Properties predicted by machine learning for materials that may not exist.

When YPd3 on AlN(0001) is calculated with ML-r2SCAN, the energy per unit interface area is 1.69 J/m2.
We ran ML-r2SCAN on ReO3 on diamond(001) and found that its energy per unit interface area is 1.64 J/m2.
When VRh on Ge(111) is calculated with ML-r2SCAN, the energy per unit interface area is 0.05 J/m2.
We ran ML-r2SCAN on HfNi2Si2 on ZnO(000-1) and found that its energy per unit interface area is -1.83 J/m2.
When NbRh on AlP(001) is calculated with ML-r2SCAN, the energy per unit interface area is 0.52 J/m2.
We ran ML-r2SCAN on Ca2In on ZnO(0001) and found that its energy per unit interface area is -3.35 J/m2.
We ran ML-r2SCAN on Yb3Ge5 on Cd2SeTe(110) and found that its energy per unit interface area is -0.15 J/m2.
We ran ML-r2SCAN on Pt7Cu on 4H-SiC(0001) and found that its energy per unit interface area is -0.77 J/m2.
We ran ML-r2SCAN on FePt on c-BN(110) and found that its energy per unit interface area is 4.40 J/m2.
When Ta5Si3 on ZnSe(001) is calculated with ML-r2SCAN, the energy per unit interface area is 1.33 J/m2.
When Cr on Si(100), with Mg segregation is calculated with ML-r2SCAN, the energy per unit interface area is 1.09 J/m2.
When PtPb4 on GaSb(100) is calculated with ML-r2SCAN, the energy per unit interface area is 0.46 J/m2.